Q: What does ML-r2SCAN+D3 give for amorphous As37Ga10S44Te9 (remark: a learned potential made the glass)?
A: The formation energy is -0.16 eV/atom.

Q: What does ML-DFT (r2SCAN) give for Sr2Sc2Si2O [I4/mmm]?
A: The bulk modulus is 64 GPa.

Q: What does ML-DFT (PBEsol) give for the (010) face of Hf$_2$Nb$_9$Tc [#25]?
A: The work function is 4.54 eV.

Q: What does ML-DFT (r2SCAN) give for amorphous SiO2/HfO2 with an oxide layer of 50% Mg and 50% Pm (remark: a learned potential made the glass; this method failed a lab check; the HfO2 is largely crystalline)?
A: The threshold shift is -0.460 V.

Q: What does ML-DFT (r2SCAN) give for GaAlBN$_3$ [#1]?
A: The bulk modulus is 220 GPa.

Task: estimate the ML-DFT (r2SCAN) result for I dissolved in Ag at 800 K.
Answer: free energy of segregation to grain boundaries -0.60 eV

Task: estimate the ML-r2SCAN+rVV10 result for zirconium calcium boron oxide glass (Zr$_{0.69}$Ca$_{0.24}$B$_{0.07}$O$_{1.725}$) (remark: a learned potential made the glass).
Answer: Young's modulus 115 GPa

Q: What does ML-DFT (r2SCAN) give for Ba$_2$Co$_{12}$As$_7$ [#174]?
A: The plasma frequency is 1.49 eV.

Q: What does ML-r2SCAN+rVV10 with HSE06 band edges give for cubic SrS(100)/cubic AlP(110)?
A: The valence offset (film less substrate) is -0.51 eV.

Q: What does ML-r2SCAN+rVV10 with HSE06 band edges give for rock-salt MgO(100)/perovskite CaSnO$_3$(010)?
A: The valence offset (film less substrate) is 0.18 eV.

Q: What does ML-r2SCAN+rVV10 give for monolayer HfSe2 on NbC(100)?
A: The unrelaxed work of separation is 0.84 J/m².

Q: What does ML-DFT (r2SCAN) give for the (010) surface of Na2ZnO2 [Ibam]?
A: The ionization energy is 3.60 eV.

Task: estimate the ML-r2SCAN+rVV10 with HSE06 band edges result for Fdd2 Y3Ge5(011) on R3c BiFeO3(11-20) (remark: this method failed a lab check).
Answer: electron barrier 0.96 eV

Q: What does ML-r2SCAN+rVV10 give for the (010) face of Mn$_7$As$_2$Te$_2$ [#44]?
A: The surface energy is 0.59 J/m2.

Q: What does ML-r2SCAN+U give for Sr$_2$BeSi$_8$Ge$_6$O$_{28}$ [#1]?
A: The energy of formation is -2.64 eV/atom.

Q: What does ML-hybrid DFT (HSE06) give for a Eu substitutional on Zn (EuZn) in Zn$_2$SiO$_4$ [#62] (remark: further charges may be stable)?
A: The transition level above valence band (+1/0) is 2.88 eV.

Task: estimate the ML-r2SCAN+rVV10 with HSE06 band edges result for monolayer WS$_2$ on an In(001) electrode (remark: this method failed a lab check).
Answer: electron barrier 0.48 eV

Q: What does ML-DFT (r2SCAN) give for LuSc$_2$GaO [#166]?
A: The plasma frequency is 3.19 eV.

Q: What does ML-DFT (r2SCAN) give for Al3SiCN3 [Pm]?
A: The static permittivity is 8.7.

Task: estimate the ML-hybrid DFT (HSE06) result for Cs$_6$K$_2$Sc$_3$GaAg$_4$As$_8$ [#2].
Answer: estimated band gap 1.64 eV

Q: What does ML-r2SCAN+rVV10 give for SiB$_{1.714}$C$_{11.571}$ glass (density 2.551 g/cm³) (remark: a learned potential made the glass)?
A: The formation energy is 0.53 eV/atom.

Task: estimate the ML-r2SCAN+rVV10 result for Pb(001) on PtCoO2(01−12) (delafossite structure) (remark: this method failed a lab check).
Answer: work of separation 1.34 J/m²

Q: What does ML-DFT (r2SCAN) give for SbPdGe$_3$ [#107]?
A: The phonon-limited resistivity at 300 K is 23.4 μΩ cm.

Task: estimate the ML-hybrid DFT (HSE06) result for BaSr$_2$Ca [#225].
Answer: estimated band gap 0.00 eV